Estimates for ideal, clean interfaces

tungsten(110) [Pm-3n] grown on CuAu3(111) [Pm-3m]
functional: ML-estimated r²SCAN+rVV10
work of separation: 3.94 J/m²

iridium oxide (110) [P42/mnm] grown on ScPdSb(100) [F-43m]
functional: ML-estimated r²SCAN+rVV10
remark: this method failed a lab check: work of separation
work of separation: 2.65 J/m²

TbMg(100) [Pm-3m] grown on copper indium telluride (001) [I-42d]
functional: ML-estimated r²SCAN+rVV10
remark: this method failed a lab check: work of separation
work of separation: 2.42 J/m²

P-3m1 Ba5Ta4O15(0001) on R-3m Al4C3(0001)
functional: ML-estimated r²SCAN+rVV10
work of separation: 0.69 J/m²

potassium sulfate (001) [Pnma] grown on germanium monosulfide (100) [Pnma]
functional: ML-estimated r²SCAN+rVV10
work of separation: 0.25 J/m²

cadmium fluoride (111) [Fm-3m] grown on K2MgH4(001) [I4/mmm]
functional: ML-estimated r²SCAN+rVV10
work of separation: 0.5 J/m²

hafnium(10-11) [P63/mmc] grown on zinc oxide (0001)A [P63mc]
functional: ML-estimated r²SCAN+rVV10
remark: this method failed a lab check: work of separation
work of separation: 3.87 J/m²

dinickel silicide (100) [Pnma] grown on YCu5(0001) [P6/mmm]
functional: ML-estimated r²SCAN+rVV10
work of separation: 3.36 J/m²

Pm-3m HoRh(110) on C2/m In2Ge2O7(010)
functional: ML-estimated r²SCAN+rVV10
remark: this method failed a lab check: work of separation
work of separation: 3 J/m²

LaZn5(0001) [P6/mmm] grown on tantalum(111) [Im-3m]
functional: ML-estimated r²SCAN+rVV10
work of separation: 3.65 J/m²

MgAu(110) [Pm-3m] grown on thulium oxyiodide (001) [P4/nmm]
functional: ML-estimated r²SCAN+rVV10
remark: this method failed a lab check: work of separation
work of separation: 0.49 J/m²

strontium hafnate (010) [Pnma] grown on barium tungstate (001) [I41/a]
functional: ML-estimated r²SCAN+rVV10
work of separation: 1.5 J/m²

bismuth vanadate (010) [Pbcn] grown on gallium nitride (11-20) [P63mc]
functional: ML-estimated r²SCAN+rVV10
work of separation: 1.49 J/m²

bismuth oxyiodide (001) [P4/nmm] grown on arsenic trisulfide (010) [P21/c]
functional: ML-estimated r²SCAN+rVV10
work of separation: 0.21 J/m²

Pnma PtGe(011) on Im-3m Mo(110)
functional: ML-estimated r²SCAN+rVV10
work of separation: 3.46 J/m²

Pm-3m Ca3PN(110) on F-43m GaP(110)
functional: ML-estimated r²SCAN+rVV10
work of separation: 0.78 J/m²

Pm-3m NdCd(110) on Pm-3m TmIn3(110)
functional: ML-estimated r²SCAN+rVV10
work of separation: 1.94 J/m²

tantalum disulfide (0001) [P63/mmc] grown on Nb3Si2(100) [P4/mbm]
functional: ML-estimated r²SCAN+rVV10
work of separation: 2.24 J/m²

Fm-3m Co2FeAl(100) on F-43m ZnSe(100)
functional: ML-estimated r²SCAN+rVV10
remark: this method failed a lab check: work of separation
work of separation: 2.04 J/m²

PdGa(111) [P213] grown on lanthanum oxyselenide (0001) [P-3m1]
functional: ML-estimated r²SCAN+rVV10
remark: this method failed a lab check: work of separation
work of separation: 1.29 J/m²

platinum diselenide (0001) [P-3m1] grown on Ni5Ge3(100) [C2]
functional: ML-estimated r²SCAN+rVV10
work of separation: 1.35 J/m²

B13C2(01-12) [R-3m] grown on NdPt2(110) [Fd-3m]
functional: ML-estimated r²SCAN+rVV10
work of separation: 3.67 J/m²

lithium selenide (110) [Fm-3m] grown on ruthenium diantimonide (010) [Pnnm]
functional: ML-estimated r²SCAN+rVV10
work of separation: 0.68 J/m²

P6/mmm NbAu2(10-10) on C2/c Nb2O5(100)
functional: ML-estimated r²SCAN+rVV10
remark: this method failed a lab check: work of separation
work of separation: 2.76 J/m²

P4/mbm Nb3Si2(110) on P63/mmc Nb2GaC(0001)
functional: ML-estimated r²SCAN+rVV10
work of separation: 4.59 J/m²

R-3m SrSn2As2(0001) on P42/mnm RuO2(110)
functional: ML-estimated r²SCAN+rVV10
work of separation: 1.12 J/m²

TiRu(110) [Pm-3m] grown on disilicon dinitride oxide (110) [Cmc21]
functional: ML-estimated r²SCAN+rVV10
remark: this method failed a lab check: work of separation
work of separation: 2.76 J/m²

indium monoselenide (0001) [R3m] grown on magnesium bromide (0001) [P-3m1]
functional: ML-estimated r²SCAN+rVV10
work of separation: 0.23 J/m²

P4/mmm CuAu(001) on Pnma NiGe(101)
functional: ML-estimated r²SCAN+rVV10
work of separation: 3.12 J/m²

Cu(111) on CdF2(111) (fluorite structure)
functional: ML-estimated r²SCAN+rVV10
remark: this method failed a lab check: a work of adhesion's change between two substrates
work of separation: 0.76 J/m²

carbon(0001) [P63/mmc] grown on strontium fluoride (111) [Fm-3m]
functional: ML-estimated r²SCAN+rVV10
remark: this method failed a lab check: work of separation
work of separation: 0.24 J/m²

vanadium(110)–Ti-ended titanium diboride (0001) interface
functional: ML-estimated r²SCAN+rVV10
remark: this method has passed no lab check, and failed one on pairs that react
work of separation: 4.86 J/m²